Surrogate-model predictions for possibly hypothetical materials

## C12H6O4S4 (P21/c, #14), C(i), growth conditions giving the lowest defect formation energy
ML-r²SCAN with HSE06 band edges results
remark: further charges may be stable
formation energy with Fermi level in mid gap: 2.61 eV

## Co2BiSnO6 (R3, #146), T/K = 300
ML-r²SCAN+U results
isotopically pure lattice thermal conductivity: 5.0 W/(m K)

## La2NiMnO6 (P1, #1)
ML-HSE06 results
electronic permittivity: 5.77

## Nb3Ni2Pt2PbW3 (R-3m)
ML-r2SCAN results
plasma frequency: 2.68 eV